Surrogate-model predictions for possibly hypothetical materials (not simulated directly)

crystal  space group  system  method  remark  result
orthorhombic BiSbS3 (100)  Pnma  -  ML-r2SCAN+D4  -  VBM depth below vacuum 5.75 eV
monoclinic SrFe2O4  P21  -  ML-DFT (r2SCAN)  -  electronic part of the relative permittivity at the r²SCAN level 4.06
apatite calcium fluoride phosphate  -  Ca hopping between interstitial positions, ion charge: 2, path: the easiest  ML-HSE06 on a learned potential's paths  -  diffusion barrier 1.16 eV
CdBe2Te3  Cmc21  (110) surface  ML-r2SCAN+rVV10  -  surface energy σ 0.43 J/m2
Pb2CdS3  P3m1  (10-12) surface  ML-r2SCAN+rVV10  -  surface energy σ 0.49 J/m2
rhombohedral K6TeO6  R-3  K vacancy hopping, ion charge: 3, path: the easiest  ML-HSE06 on a learned potential's paths  -  diffusion barrier 0.38 eV
non-crystalline Ge46As25Sb29  -  -  ML-DFT (r2SCAN)  a learned potential made the glass  static dielectric constant ε0 28.3
non-crystalline 49.4TeO2·23.5Nb2O5·27.2HfO2  -  -  ML-r2SCAN+rVV10  a learned potential made the glass  elastic modulus (E) 68 GPa
Be2Fe contact to β-Ga2O3(-201)  -  -  ML-DFT (r2SCAN)  -  interface energy -2.22 J/m2
thallium in aluminum at 550 K  -  -  ML-DFT (r2SCAN)  -  free energy change per solute atom on segregation from the bulk to grain boundaries -0.76 eV
tetragonal Hg3MgSe4  I-42m  antisite Hg on the Mg sublattice (Hg_Mg), growth conditions giving the lowest defect formation energy  ML-r2SCAN+rVV10 with HSE06 band edges  further charges may be stable  defect formation energy E^f for a mid-gap Fermi level -0.02 eV
monoclinic Ca2CrSbO6  P21/m  at 300 kelvin  ML-r2SCAN+U  -  isotopically pure lattice thermal conductivity 6.9 W m⁻¹ K⁻¹
monolayer ZrS2 on Rh(111)  -  -  ML-r2SCAN+rVV10 with HSE06 band edges  this method failed a lab check  ΦBn 0.64 eV
PdMo/a-HfO2  -  -  ML-DFT (r2SCAN)  a learned potential made the glass; this method failed a lab check  effective work function (EWF) 4.30 eV
rhombohedral Ra3Sc2O6 (21-31)  R-3c  -  ML-DFT (r2SCAN)  -  surface energy σ 0.83 J/m2
cubic Nd4Si4O5N6  P213  -  ML-r2SCAN+rVV10, averaged at 300 K  -  average effective mass of holes 5.8 mₑ
monoclinic PaSbS4 (31-1)  C2/m  from the bulk band edges  ML-hybrid DFT (HSE06)  -  VBM depth below vacuum 5.95 eV
monoclinic Co5Ir3  C2/c  -  ML-DFT (r2SCAN)  -  formation energy 0.04 eV/atom
non-crystalline As3Sb26Te53S18  -  -  ML-r2SCAN+D3  a learned potential made the glass  formation energy -0.02 eV/atom
InAs/Al0.9375Ga0.0625As0.4375Sb0.5625 heterojunction (substrate: GaSb(110))  -  -  ML-HSE06 + spin-orbit coupling  this method failed a lab check  conduction band offset (Al0.9375Ga0.0625As0.4375Sb0.5625 relative to InAs) 1.22 eV
rhombohedral Ta3CSe3  R-3  -  ML-r2SCAN+rVV10  -  formation energy -0.84 eV/atom
tetragonal ZnScGaO4  P4322  -  ML-DFT (r2SCAN)  -  shear modulus G 79 GPa
orthorhombic V3GaN (130)  Cmcm  -  an ML model of the study of adsorption in HSE06 (starting from r2SCAN's structures)  -  Ead of H using HSE06 -0.98 eV
orthorhombic calcium carbonate (CaCO3)  Pnma  O vacancy defect (Vac_O)  ML-r2SCAN with HSE06 band edges  further charges may be stable  acceptor level (0/1-) above Ev 6.00 eV
Pm-3n Nb3Te(110) on Pn-3m Cu2O(110)  -  -  ML-r2SCAN+rVV10  this method failed a lab check  work of interfacial separation 4.32 J/m2
monoclinic BaAgInTe3 (10-1)  P21/m  from the bulk band edges  ML-r2SCAN+rVV10  -  VBM depth below vacuum 4.09 eV
InGaSb (In content 18.75%)/Al0.5Ga0.5As0.6875Sb0.3125 heterojunction (substrate: AlAs(001))  -  -  ML-HSE06 + spin-orbit coupling  this method failed a lab check  valence band offset (In0.1875Ga0.8125Sb relative to Al0.5Ga0.5As0.6875Sb0.3125) 1.00 eV
monoclinic KNd(SO4)2  C2/m  at 300 kelvin  ML-DFT (r2SCAN)  -  isotopically pure lattice thermal conductivity 1.19 W m⁻¹ K⁻¹
fcc copper  -  single selenium impurity atom  ML-DFT (r2SCAN)  -  heat of solution ΔH_sol from the pure element 0.71 eV
non-crystalline Zr0.68B0.32O0.959N0.588  -  -  ML-r2SCAN+rVV10  a learned potential made the glass  elastic modulus (E) 131 GPa
rhombohedral potassium niobium oxide (KNbO3)  R-3  -  ML-r2SCANh  -  static k value 12.3
rhombohedral AuZn3 (01-15)  R-3m  -  ML-DFT (r2SCAN)  -  workfunction 4.45 eV